# Approximate values from a learned model (not first-principles results)

junction between InP and In$_{0.4375}$Ga$_{0.5625}$P grown on Hg$_{0.625}$Mg$_{0.375}$S(001)
functional: ML-HSE06 + spin-orbit coupling
remark: this method failed a lab check
electron barrier from the first layer into the second layer: 0.28 eV

junction between GaSb and Al$_{0.625}$Ga$_{0.375}$As$_{0.1875}$Sb$_{0.8125}$ grown on GaAs(001)
functional: ML-HSE06 + spin-orbit coupling
remark: this method failed a lab check
electron barrier from the first layer into the second layer: -0.10 eV

Al0.3125Ga0.6875As0.875Sb0.125/Hg0.4375Cd0.4375Mg0.125S0.6875Se0.3125 on GaAs(001)
functional: ML-HSE06 + spin-orbit coupling
remark: this method failed a lab check
electron barrier from the first layer into the second layer: -1.18 eV

junction between Al$_{0.125}$Ga$_{0.875}$P and CdS$_{0.75}$Te$_{0.25}$ grown on GaAs(001)
functional: ML-HSE06 + spin-orbit coupling
remark: this method failed a lab check
electron barrier from the first layer into the second layer: -0.57 eV